ML estimates for known or invented materials.

SnInMo₄N₂ (P-6m2, no. 187) by ML-DFT-r2SCAN → best-axis ρλ 9.3 ×10⁻¹⁶ Ω m²
Ru₂SrGeN (Cmcm, no. 63) by ML-DFT-r2SCAN → best-axis ρλ 12.5 ×10⁻¹⁶ Ω m²